ML-r2SCAN+rVV10 gives a film of V (110) on shcherbinaite-type V₂O₅ (001) (remark: this method failed a lab check) a work of separation of 4.1 J/m².

ML-r2SCAN+rVV10 gives a film of Re (0001) on TiSi₂ (111) (C49 type) (remark: this method failed a lab check) a work of separation of 4.1 J/m².

ML-r2SCAN+rVV10 gives a film of Fe (110) on rock salt-type KBr (001) (remark: this method failed a lab check) a work of separation of 0.5 J/m².

ML-r2SCAN+rVV10 predicts that a film of TiN (001) on thortveitite-type Y₂Si₂O₇ (111) (remark: this method failed a lab check) has a work of separation of 1.0 J/m².